Properties predicted by machine learning for materials that may not exist (not calculations):

ML-r²SCAN gives the (0001) surface of Ca2Pt8P (P-6m2) a surface energy γ of 1.4 J/m².
ML-r2SCAN+rVV10 predicts that SbI3 (antimony(III) iodide) (C2/m) has a hole eff. mass of 1.3 mₑ.
ML-r2SCAN+U and HSE06 gives MgMoF6 (C2/m) an electronic part of the relative permittivity (εel) of 2.2.
ML-HSE predicts that CuAl3P2Se2 (Pmc21) has an estimated bandgap of 2.1 eV.
ML-r2SCAN+rVV10 with HSE06 band edges gives a D03 Fe3Si(111) contact on rhombohedral Bi2Te3(0001) (remark: this method failed a lab check) a barrier height ΦBn of -0.6 eV.
ML-r2SCAN+rVV10 gives C17H11O3 (P-1) an electron effective mass of 5 mₑ.
ML-HSE predicts that the (010) surface of Be6SiO8 (Pmn21) (from the bulk band edges) has an ionization potential of 8.5 eV.
ML-r²SCAN predicts that melt-quenched amorphous Al44.6La4.4O6.1N44.9 (remark: a learned potential made the glass) has a DC dielectric constant of 12.
ML-HSE gives Sr2NF (R-3m) an estimated bandgap of 2.5 eV.
ML-r2SCAN+rVV10 with HSE06 band edges gives a rutile RuO2(110) contact on tetragonal CdZnTe2(001) [zincblende (100)], fit 3 (remark: this method failed a lab check) a barrier height ΦBn of 1.2 eV.
ML-r2SCAN+rVV10 predicts that P42/mnm SnO2(100) on I-42d CuAlS2(101), fit 2 (remark: this method failed a lab check) has an interfacial work of separation of 1.2 J/m².
ML-r2SCAN+rVV10 predicts that the (111) surface of La4Bi2SbSe (P2/m) has a surface energy γ of 0.7 J/m².
ML-r2SCAN+rVV10 with HSE06 band edges predicts that Pd(001) on YOF(0001) (rhombohedral oxyfluoride structure) has a barrier height ΦBn of 3.7 eV.
ML-r2SCAN with HSE06 band edges gives hydrogen at an interstitial site (H_i) in YWN3 (P21/m) (remark: further charges may be stable) a charge-state transition level (0/−1) referenced to the VBM of 2.5 eV.
ML-r²SCAN gives Ir3Au on amorphous Al2O3 (remark: a learned potential made the glass) a W_sep (unrelaxed) of 0.9 J/m².
ML-r²SCAN gives Ca3SrCl4F4 (P4mm) an electron effective mass of 0.6 mₑ.
ML-r²SCAN gives RhTe2 deposited on c-BN(001) an interface energy per unit area of 4.5 J/m².
ML-r2SCAN+rVV10 predicts that Ag3AtBr2 (Cc) has an estimated bandgap of 1.2 eV.
ML-r²SCAN predicts that the (110) surface of Al8GeO14 (Pmc21) has an ionization potential of 6.9 eV.
ML-r2SCAN+rVV10 gives TiTa2O7 (Cm) an estimated bandgap of 2.6 eV.
ML-HSE gives a bismuth substitutional on tin (BiSn) in Mg2SnGeP4 (I-4) (remark: further charges may be stable) a charge-state transition level (0/−1) referenced to the VBM of 1.7 eV.
ML-r²SCAN predicts that crystalline TaVN2 on amorphous Al2O3 (remark: a learned potential made the glass) has a W_sep (unrelaxed) of 1.7 J/m².
ML-r²SCAN predicts that the (111) surface of Ba2Nb6O15(SeO3)2 (C2/m) (from the bulk band edges) has an ionization potential of 7.4 eV.
ML-r2SCAN+U+rVV10 predicts that Zn2Ta3O8 (P63mc) has a shear modulus of 55 GPa.